Machine-learning estimates, not calculations

ML-r2SCAN+rVV10 gives the cubic LaCd(110)/trigonal ZrS2(0001) interface (remark: this method failed a lab check: work of separation) a work of separation of 1.66 J m-2.
ML-r2SCAN+rVV10 gives the fcc Ag(110)/Td-WTe2(001) interface a work of separation of 0.87 J m-2.
ML-r2SCAN+rVV10 predicts that the cubic Sc3InN(100)/B2 TiRe(110) interface has a work of separation of 3.62 J m-2.
ML-r2SCAN+rVV10 gives the rhombohedral Ga2O3(10-11)/orthorhombic GeF2(101) interface a work of separation of 1.32 J m-2.
ML-r2SCAN+rVV10 predicts that the cubic RhSi(110)/fcc Pd(100) interface has a work of separation of 3.96 J m-2.
ML-r2SCAN+rVV10 predicts that Pnma Ru2Si(100) on P63/mmc Mg(10-10) has a work of separation of 3.36 J m-2.
ML-r2SCAN+rVV10 gives the orthorhombic SrHfO3(101)/cubic CaS(100) interface a work of separation of 1.77 J m-2.
ML-r2SCAN+rVV10 gives the CrB-type TaB(001)/cubic CdS(110) interface (remark: this method failed a lab check: work of separation) a work of separation of 1.86 J m-2.
ML-r2SCAN+rVV10 predicts that the α-Ti3SiC2(0001)/orthorhombic Sr2Sn(001) interface (remark: this method failed a lab check: work of separation) has a work of separation of 1.75 J m-2.
ML-r2SCAN+rVV10 gives the cubic LuMg(110)/rhombohedral CsICl2(10-11) interface (remark: this method failed a lab check: work of separation) a work of separation of 2.52 J m-2.
ML-r2SCAN+rVV10 predicts that P63/mmc Sr(10-10) on I41/amd Sn(100) has a work of separation of 1.59 J m-2.
ML-r2SCAN+rVV10 gives R-3m PdCoO2(01-12) on P63/mmc Hf(0001) a work of separation of 4.56 J m-2.
ML-r2SCAN+rVV10 gives Fm-3m LiBr(100) on I4/mmm Sr2TiO4(110) a work of separation of 0.53 J m-2.
ML-r2SCAN+rVV10 gives I-4 Cu2ZnSnSe4(001) on P4/nmm CaHBr(001) a work of separation of 0.34 J m-2.
ML-r2SCAN+rVV10 gives the bcc Mo(111)/cubic PrB6(111) interface a work of separation of 3.13 J m-2.
ML-r2SCAN+rVV10 gives the L12 VIr3(110)/hexagonal Ta3AlC2(0001) interface a work of separation of 6.32 J m-2.
ML-r2SCAN+rVV10 predicts that the marcasite-type NiSb2(101)/tetragonal TiAlN2(001) [rock salt (100)] interface has a work of separation of 1.53 J m-2.
ML-r2SCAN+rVV10 gives the D0a TaNi3(010)/NaTl-type LiGa(110) interface a work of separation of 3.25 J m-2.
ML-r2SCAN+rVV10 gives P-421c Pd4Se(100) on Cmcm ScGe2(001) a work of separation of 3.61 J m-2.
ML-r2SCAN+rVV10 gives I4/mmm In(001) on P-3m1 HfS2(0001) (remark: this method failed a lab check: work of separation) a work of separation of 0.45 J m-2.
ML-r2SCAN+rVV10 predicts that the α-Ga(100)/rhombohedral InF3(0001) interface (remark: this method failed a lab check: work of separation) has a work of separation of 0.64 J m-2.
ML-r2SCAN+rVV10 predicts that the monoclinic Nb2Se(001)/scheelite-type CaZnF4(101) interface (remark: this method failed a lab check: work of separation) has a work of separation of 0.75 J m-2.
ML-r2SCAN+rVV10 gives the bcc W(100)/MAX-phase Zr2InN(0001) interface a work of separation of 4.61 J m-2.
ML-r2SCAN+rVV10 gives the antiperovskite Sr3BiN(100)/tetragonal SrMoO4(001) interface a work of separation of 0.86 J m-2.
ML-r2SCAN+rVV10 gives the fcc Al(100)/cubic V3Sb(111) interface a work of separation of 3.34 J m-2.
ML-r2SCAN+rVV10 gives the orthorhombic ScGe(001)/orthorhombic HfTe5(021) interface a work of separation of 1.27 J m-2.
ML-r2SCAN+rVV10 gives K(110) on Al-ended Nb2AlC(0001) (211 MAX structure) (remark: this method has passed no lab check, and failed one on pairs that react) a work of separation of 0.93 J m-2.
ML-r2SCAN+rVV10 gives Cmcm ZrGe2(021) on P-3m1 Sb2Te(0001) a work of separation of 0.74 J m-2.
ML-r2SCAN+rVV10 predicts that the fcc Rh(110)/cubic K2SiF6(110) interface (remark: this method failed a lab check: work of separation) has a work of separation of 0.45 J m-2.
ML-r2SCAN+rVV10 gives the cubic TiW(100) [bcc (100)]/tetragonal FePd(001) interface a work of separation of 5.57 J m-2.
ML-r2SCAN+rVV10 predicts that the orthorhombic Nb2B3(010)/cubic HfRu(111) interface has a work of separation of 4.41 J m-2.
ML-r2SCAN+rVV10 gives Fm-3m NbC(100) on Cmcm BaPd(010) a work of separation of 1.05 J m-2.